Surrogate-model predictions

Formula, Functional, Remark, Result
Mo5Ge3 (100) [I4/mcm]/Ca3VN3 (100) [Cmcm] interface, estimated r²SCAN+rVV10, this method failed a lab check: work of separation, ideal work of separation (W_sep) 2.8 J m⁻²
La2SiO5 (100) (X1 oxyorthosilicate structure)–Al (001) interface, estimated r²SCAN+rVV10, this method failed a lab check: a work of adhesion's change between two substrates, separation work 0.9 J m⁻²
LaSb (100) [Fm-3m]/BaTe2 (100) [I4/mcm] interface, estimated r²SCAN+rVV10, this method failed a lab check: work of separation, ideal work of separation (W_sep) 0.6 J m⁻²
WSi2 (110) [I4/mmm]/TiRu (110) [Pm-3m] interface, estimated r²SCAN+rVV10, -, ideal work of separation (W_sep) 4.7 J m⁻²
F-43m GaSb(110) on R-3m CuCrO2(1-102), estimated r²SCAN+rVV10, -, ideal work of separation (W_sep) 0.9 J m⁻²
Ta2B (211) [I4/mcm]/HoS (100) [Fm-3m] interface, estimated r²SCAN+rVV10, -, ideal work of separation (W_sep) 2.2 J m⁻²
NaN3 (01-12) [R-3m]/Si3Ge (210) [P-4m2] [diamond structure (310)] interface, estimated r²SCAN+rVV10, -, ideal work of separation (W_sep) 0.7 J m⁻²
Pnma Pt2Ge3(100) on I4/mmm Ba2PbO4(110), estimated r²SCAN+rVV10, this method failed a lab check: work of separation, ideal work of separation (W_sep) 1.6 J m⁻²